Machine-learning estimates, not calculations

monoclinic HfO₂ (space group P2₁/c, no. 14), vanadium interstitial next to a Sn atom occupying a Hf lattice site
functional: ML-predicted HSE06
binding energy (positive if they attract) (Sn_Hf(0) + vanadium_i(+1) → Sn_Hf–vanadium_i(+1)): 0.4 eV